Estimates for ideal, clean interfaces

Crystal, Functional, Remark, Work of separation [J/m²]
trigonal La₂O₂S(0001) on orthorhombic Al₄CO₄(110), ML-predicted r2SCAN+rVV10, -, 1.17
Pnma SrCaGe(001) on Cmc21 Si2N2O(100), ML-predicted r2SCAN+rVV10, -, 2.61
orthorhombic PtSi(100) on monoclinic MnPS₃(001), ML-predicted r2SCAN+rVV10, this method failed a lab check: work of separation, 0.6
orthorhombic YSi(010) on pyrochlore Ca₂Ta₂O₇(100), ML-predicted r2SCAN+rVV10, this method failed a lab check: work of separation, 1.15
L12 NbRh₃(110) on trigonal Si₃N₄(101̄0), ML-predicted r2SCAN+rVV10, this method failed a lab check: work of separation, 3.7
P63/mmc Tc(10-10) on P63/mmc Zr(0001), ML-predicted r2SCAN+rVV10, -, 4.87
cubic Cu₃Au(110) on orthorhombic GaO₂H(100), ML-predicted r2SCAN+rVV10, this method failed a lab check: work of separation, 0.72
hexagonal Pt₂Ge(101̄0) on trigonal TiSe₂(0001), ML-predicted r2SCAN+rVV10, -, 0.94
tetragonal FePd(101) on hexagonal Ta₂AlC(0001), ML-predicted r2SCAN+rVV10, -, 4.87
CsCl-type SmRh(100) on cubic RbAu(110), ML-predicted r2SCAN+rVV10, this method failed a lab check: work of separation, 1.45
Pm-3m LaPd3(110) on Pbcn Mo2C(010), ML-predicted r2SCAN+rVV10, -, 3.52
Ga(010) on ZrSiO4(101) (zircon structure), ML-predicted r2SCAN+rVV10, this method failed a lab check: a work of adhesion's change between two substrates, 1.15